Machine-learning estimates, not calculations

When fcc Al(110) grown on hexagonal Zn(0001) is calculated with surrogate r²SCAN+rVV10, the ideal work of separation (W_sep) is 1.36 J m-2. When fluorite-type PtIn2(111) grown on cubic YMg(110) is calculated with surrogate r²SCAN+rVV10, the ideal work of separation (W_sep) is 1.99 J m-2. We ran surrogate r²SCAN+rVV10 on P63/mcm Hf5Ge3(10-10) on Pnma GeSe(001) (remark: this method failed a lab check: work of separation) and found that its ideal work of separation (W_sep) is 2.38 J m-2. When bcc Na(110) grown on hexagonal MnBi(10-10) is calculated with surrogate r²SCAN+rVV10, the ideal work of separation (W_sep) is 1.06 J m-2. When fcc Ag(111) grown on orthorhombic BaPdS2(010) is calculated with surrogate r²SCAN+rVV10 (remark: this method failed a lab check: work of separation), the ideal work of separation (W_sep) is 0.79 J m-2. We ran surrogate r²SCAN+rVV10 on P63/mmc NiSb(10-11) on Fm-3m TaN(100) and found that its ideal work of separation (W_sep) is 2.28 J m-2. When Pm-3m Ti3AlN(100) on Imma Zn2SnO4(010) [spinel (110)] is calculated with surrogate r²SCAN+rVV10 (remark: this method failed a lab check: work of separation), the ideal work of separation (W_sep) is 3.69 J m-2. We ran surrogate r²SCAN+rVV10 on hexagonal Pd2Si(0001) grown on tetragonal Pt3Ge(101) and found that its ideal work of separation (W_sep) is 3.13 J m-2. When orthorhombic NiSi(001) grown on cubic ScPt3(110) is calculated with surrogate r²SCAN+rVV10, the ideal work of separation (W_sep) is 4.28 J m-2. When tetragonal Ta3B2(111) grown on hexagonal Mo2GaC(0001) is calculated with surrogate r²SCAN+rVV10, the ideal work of separation (W_sep) is 5.61 J m-2. We ran surrogate r²SCAN+rVV10 on trigonal Ti3O(10-10) grown on hexagonal TaB2(0001) and found that its ideal work of separation (W_sep) is 4.59 J m-2. When TaN(10-10) [P-62m] grown on cubic ScSe(100) is calculated with surrogate r²SCAN+rVV10, the ideal work of separation (W_sep) is 2.73 J m-2.